Estimates for ideal, clean interfaces

Q: What does estimated r2SCAN+rVV10 give for a Pnma PtSi(100)/Immm Nb3B4(001) stack?
A: The ideal work of separation is 4.07 J m-2.

Q: What does estimated r2SCAN+rVV10 give for a Pnma PtGe(011)/P-6m2 InSe(0001) stack (remark: this method failed a lab check: work of separation)?
A: The ideal work of separation is 0.35 J m-2.

Task: estimate the estimated r2SCAN+rVV10 result for Al(001) deposited on α-cristobalite-structured SiO2(111) (remark: this method failed a lab check: a work of adhesion's change between two substrates).
Answer: ideal work of separation 0.74 J m-2

Q: What does estimated r2SCAN+rVV10 give for an Immm Li2PdO2(011)/R-3m KErTe2(10-14) stack?
A: The ideal work of separation is 0.74 J m-2.